Machine-learning estimates for real and hypothetical materials (not calculations)

* As2 Sc3 Se9 Y1(101̄) surface (space group C2/m), from the bulk band edges: ML-r2SCAN+rVV10 electron affinity χ 4.48 eV
* Li₂MoO₄ (lithium molybdate) (space group P6̄2m), at 300 kelvin: ML-DFT (r2SCAN) cutoff frequency for 90% of the phonon heat transport 177 1/cm
* Ga(010) bonded to InTaO₄(010): ML-r2SCAN+rVV10 (remark: this method failed a lab check) effective work of adhesion min(W_sep, 2γ_metal) 1.16 J/m²
* HfGe₂(010) on top of NiGe(001): ML-r2SCAN+rVV10 interfacial contact potential -0.68 eV
* KLi3Se2 (space group Fd-3m): ML-DFT (r2SCAN) r2SCAN band gap without spin-orbit coupling 3.48 eV
* Nb2 P1 S10 (space group P2₁2₁2), F-for-S substitution, at the chemical potential limit most favorable to the defect: ML-r2SCAN+rVV10 with HSE06 band edges (remark: further charges may be stable) formation energy at the VBM for charge state +1 0.88 eV
* ordered Ba₀.₃₇₅Sr₁.₆₂₅AlRuS₆ (space group R3m): ML-DFT (r2SCAN) E 62 GPa
* F7 Hg1 Ta1 (space group Pa3̄), vacancy on the F sublattice, at the chemical potential limit most favorable to the defect: ML-r2SCAN with HSE06 band edges (remark: further charges may be stable) formation energy at the VBM for charge state -1 6.10 eV
* Cs2CrH5 (space group P4/mmm): ML-DFT (r2SCAN) predicted derivative of the band gap with respect to ln V 0.12 eV
* Hg1 Mg2 S3 (space group Fdd2): ML-r2SCAN shifted to the HSE06 gap Abbe coefficient 12.3
* Cu1 Mg1 Pd1 Zr1 (space group F4̄3m): ML-DFT (r2SCAN) density of states at the Fermi energy 0.69 per eV per atom
* Bi2 Ce1 K2 S6 (space group C2/m): ML-r2SCAN+rVV10 energy separation between the two lowest conduction bands 0.07 eV
* Cl5 Co1 Cs3 (space group Pnma): ML-r2SCAN+U+rVV10 mean atomic volume 33.4 Å³/atom
* TiV2Ga3PO8 (space group P63): ML-DFT (r2SCAN) r2SCAN band gap without spin-orbit coupling 0.64 eV
* Fe2 N1 W4 (space group Fd3̄m): ML-DFT (r2SCAN) spin polarization ratio at the Fermi energy (absolute value) 22.7 %
* Ge2TeSe (space group Pmc21): ML-r2SCAN+rVV10 and r2SCAN largest thickness-shear coupling k² 35.6 %
* Cr2 Ga1 Ni9 (space group P4/mmm): ML-DFT (r2SCAN) D_calc 8.86 g/cm3
* Cu5 Fe1 S4(112̄0) surface (space group R3m): ML-DFT (r2SCAN) half the trace of the surface stress tensor (tensile positive) -0.05 N/m
* Ga4 La2 Pd3 Zn1 (space group P4̄m2): ML-DFT (r2SCAN) Poisson's ratio (μ) 0.410
* CuZn(110) on O-ended PdCoO2(0001) (delafossite structure): ML-r2SCAN+rVV10 interfacial spacing d 1.86 Å
* Al1 Cs3 Ga1 Mo4 Ni3 (space group P4mm): ML-DFT (r2SCAN) 633 nm reflectance 47.6 %
* Ba4 Pd1 Se6 (space group R3̄c): ML-DFT (r2SCAN) centre of the most intense infrared absorption band 134 1/cm
* Cd1 F6 Ni1 Rb2 (space group Fm3̄m): ML-r2SCAN+U F_vib(100 K) 33.3 meV atom⁻¹
* amorphous Si29Co32H14N25 at 1.949 g/cm³: ML-r2SCAN+rVV10 (remark: a learned potential made the glass) mean bond length 1.984 Å